Machine-learning estimates, not calculations

ML-predicted HSE06 hybrid DFT predicts that Ta$_\text{Ga}$–Cr$_\text{i}$ in zinc-blende gallium arsenide (space group F$\bar{4}$3m) (remark: shallow levels aren't counted) has a (3+/2+) charge transition level below the CBM of 1.34 eV. surrogate HSE06 hybrid DFT gives Li$_\text{Al}$–N$_\text{i}$ in alpha-alumina (space group R$\bar{3}$c) (remark: shallow levels aren't counted) a (2+/+) charge transition level below the CBM of 7.38 eV. ML-HSE06 hybrid DFT predicts that C$_\text{Zr}$–Si$_\text{Zr}$ in HZO (HfZrO$_4$) (space group Pc) (an ordered alloy) (remark: shallow levels aren't counted) has a (4+/3+) charge transition level below the CBM of 5.15 eV. ML-HSE06 hybrid DFT predicts that F$_\text{O}$–S$_\text{O}$ in hafnium oxide (HfO$_2$) (space group Pca2$_1$) (remark: shallow levels aren't counted) has a (−/3−) charge transition level below the CBM of 0.26 eV. ML-estimated HSE06 hybrid DFT predicts that Cl$_\text{Si}$–In$_\text{Si}$ in c-silicon (remark: shallow levels aren't counted) has a (2+/+) charge transition level below the CBM of 0.55 eV. surrogate HSE06 hybrid DFT gives Nb on Zr's site next to interstitial Cr in monoclinic ZrO2 (space group P21/c) (remark: shallow levels aren't counted) a (−/2−) charge transition level below the CBM of 0.16 eV. ML-HSE06 hybrid DFT predicts that Y on Ce's site next to interstitial Cr in ceria (CeO2) (space group Fm-3m) (remark: shallow levels aren't counted) has a (3+/2+) charge transition level below the CBM of 1.94 eV. ML-predicted HSE06 hybrid DFT predicts that Br on Te's site next to W on Cd's site in zinc-blende CdTe (space group F-43m) (remark: shallow levels aren't counted) has a (2+/+) charge transition level below the CBM of 0.94 eV. surrogate HSE06 hybrid DFT gives Si$_\text{O}$–K$_\text{i}$ in α-quartz silica (remark: shallow levels aren't counted) a (0/−) charge transition level below the CBM of 3.29 eV. estimated HSE06 hybrid DFT predicts that La$_\text{Zn}$–V$_\text{In}$ in IGZO (InGaZnO$_4$) (space group P2/m) (an ordered alloy) (remark: shallow levels aren't counted) has a (−/2−) charge transition level below the CBM of 1.68 eV. estimated HSE06 hybrid DFT predicts that Se$_\text{N}$–Be$_\text{i}$ in hexagonal boron nitride (remark: shallow levels aren't counted) has a (0/−) charge transition level below the CBM of 0.37 eV. ML-predicted HSE06 hybrid DFT predicts that C$_\text{O}$–Zn$_\text{Mg}$ in rock-salt magnesium oxide (remark: shallow levels aren't counted) has a (4+/2+) charge transition level below the CBM of 4.88 eV. estimated HSE06 hybrid DFT gives Cd$_\text{La}$–Y$_\text{La}$ in A-type lanthanum oxide (remark: shallow levels aren't counted) a (−/3−) charge transition level below the CBM of 0.31 eV. estimated HSE06 hybrid DFT gives N$_\text{C}$–Fe$_\text{i}$ in 4H-silicon carbide (space group P6$_3$mc) (remark: shallow levels aren't counted) a (2+/+) charge transition level below the CBM of 1.73 eV. surrogate HSE06 hybrid DFT gives Ga$_\text{Si}$–Mg$_\text{Si}$ in beta-silicon nitride (space group P6$_3$/m) (remark: shallow levels aren't counted) a (0/−) charge transition level below the CBM of 5.11 eV. ML-estimated HSE06 hybrid DFT predicts that Sb$_\text{W}$–Sc$_\text{W}$ in 2H-tungsten diselenide (remark: shallow levels aren't counted) has a (−/2−) charge transition level below the CBM of 0.71 eV. ML-predicted HSE06 hybrid DFT gives Ag$_\text{Sn}$–Fe$_\text{i}$ in rutile tin dioxide (remark: shallow levels aren't counted) a (+/0) charge transition level below the CBM of 1.55 eV. ML-HSE06 hybrid DFT gives Ag$_\text{Si}$–Ga$_\text{Zr}$ in zircon (ZrSiO$_4$) (remark: shallow levels aren't counted) a (−/2−) charge transition level below the CBM of 4.61 eV. ML-predicted HSE06 hybrid DFT gives F$_\text{O}$–S$_\text{O}$ in rutile titanium dioxide (space group P4$_2$/mnm) (remark: shallow levels aren't counted) a (3+/+) charge transition level below the CBM of 1.88 eV.